ML estimates for materials that may not exist.

crystal & space group & system & theory & remark & charge-state transition level (0/+) referenced to the VBM [eV] \\
\hline
RbVO(P2O7) & P21/c & Cr on V's site & ML-r²SCAN with HSE06 band edges & further charges may be stable & 1.19 \\
monoclinic BaWPdO$_5$F$_2$ & P2$_1$/c, no. 14 & W-on-Pd antisite defect (WPd) & ML-r²SCAN with HSE06 band edges & further charges may be stable & 2.44 \\
ZnRh2Se4 & Fd-3m & Mn on Rh's site & ML-DFT-HSE06 & further charges may be stable & 0.23 \\
orthorhombic zirconium(IV) oxide & Pbca, no. 61 & vanadium substituting for Zr & ML-r²SCAN with HSE06 band edges & further charges may be stable & 2.21 \\
cubic spinel AgIn$_5$S$_8$ & F-43m, no. 216 & Mn substituting for In (MnIn) & ML-r²SCAN with HSE06 band edges & further charges may be stable & 0.63 \\
lanthanum zirconium oxide pyrochlore & - & O vacancy (VO) & ML-DFT-HSE06 & further charges may be stable & 4.40 \\
rhombohedral RbLaPo$_2$ & R-3m, no. 166 & C substituting for Po (CPo) & ML-DFT-HSE06 & further charges may be stable & 0.51 \\
rhombohedral copper(I) ferrite & R-3m, no. 166 & I substituting for O (IO) & ML-DFT-HSE06 & further charges may be stable & 1.59 \\
C & Fd-3m & N on C's site & ML-DFT-r2SCAN & further charges may be stable & 3.23 \\
monoclinic Sr$_2$Zn$_3$Sn$_3$O$_8$ & Cm, no. 8 & Gd substituting for Sr (GdSr) & ML-DFT-HSE06 & further charges may be stable; 4f levels left out & 2.48 \\
TiSnO3 & P21/m & interstitial H & ML-DD-RSH-CAM & further charges may be stable & 2.27 \\
AgIn5Se8 & P-42m & interstitial H & ML-r²SCAN+rVV10 with HSE06 band edges & further charges may be stable & 1.14 \\
tetragonal beryllium imide & P4/nmm, no. 129 & N vacancy (VN) & ML-DD-RSH-CAM & further charges may be stable & 4.84 \\
Nb8Ag2S5O16 & P2 & interstitial S & ML-r²SCAN with HSE06 band edges & further charges may be stable & 0.83 \\
SrZnAsF & P4/nmm & Ce on Sr's site & ML-DFT-HSE06 & further charges may be stable & 1.30 \\
tetragonal ordered Mg$_{0.25}$Zn$_{0.75}$Se & I-42m, no. 121 & Cu substituting for Zn (CuZn) & ML-DFT-HSE06 & further charges may be stable & 0.01 \\
cubic ordered Zn$_{0.25}$Cd$_{0.75}$O & P-43m, no. 215 & Sm substituting for Cd (SmCd) & ML-DD-RSH-CAM & further charges may be stable; 4f levels left out & 1.92 \\
tetragonal ordered Mg$_{0.5}$Zn$_{0.5}$Se & P-4m2, no. 115 & Zn-on-Se antisite defect (ZnSe) & ML-r²SCAN+rVV10 with HSE06 band edges & further charges may be stable & 1.88 \\
ZnMoN2 & P63/mmc & Sc on Zn's site & ML-r²SCAN with HSE06 band edges & further charges may be stable & 0.89 \\
rhombohedral tricalcium tungstate & R-3, no. 148 & interstitial H ($\mathrm{H_{i}}$) & ML-DD-RSH-CAM & further charges may be stable & 4.84 \\
Ag2InGaO4 & P-3m1 & Sn on In's site & ML-DD-RSH-CAM & further charges may be stable & 2.40 \\
orthorhombic Ti$_7$Cu$_8$RuO$_{24}$ & Fmm2, no. 42 & interstitial H ($\mathrm{H_{i}}$) & ML-r²SCAN with HSE06 band edges & further charges may be stable & 1.96 \\
Al2S3 & I41/amd & F on S's site & ML-r²SCAN with HSE06 band edges & further charges may be stable & 2.53 \\
C10H10P2S6Mg & C2/c & O on P's site & ML-DFT-HSE06 & further charges may be stable & 1.15 \\
hexagonal Cu$_2$O$_2$ & P6$_3$/mmc, no. 194 & Br substituting for O (BrO) & ML-DFT-HSE06 & further charges may be stable & 1.51 \\
tetragonal BaZrN$_2$ & P4/nmm, no. 129 & Nb substituting for Zr (NbZr) & ML-DFT-HSE06 & further charges may be stable & 2.08 \\
monoclinic RaCu$_2$ThS$_4$ & C2/m, no. 12 & S-on-Th antisite defect (STh) & ML-r²SCAN with HSE06 band edges & further charges may be stable & 0.35 \\
monoclinic ScSbSe$_3$ & P2$_1$/m, no. 11 & Zr substituting for Sc (ZrSc) & ML-r²SCAN+rVV10 with HSE06 band edges & further charges may be stable & 0.88 \\
trigonal zirconium disulphide & P-3m1, no. 164 & Nb substituting for Zr (NbZr) & ML-r²SCAN+rVV10 with HSE06 band edges & further charges may be stable & 1.04 \\
tetragonal LiIn$_2$PTe$_2$ & I-4m2, no. 119 & P vacancy (VP) & ML-DD-RSH-CAM & further charges may be stable & 0.99 \\
rhombohedral calcium zirconium borate & R-3, no. 148 & Si substituting for B (SiB) & ML-r²SCAN with HSE06 band edges & further charges may be stable & 4.62 \\
monoclinic BaPbV$_2$O$_7$ & Cc, no. 9 & vanadium vacancy ($\mathrm{Vac_{V}}$) & ML-r²SCAN+rVV10 with HSE06 band edges & further charges may be stable & 1.36 \\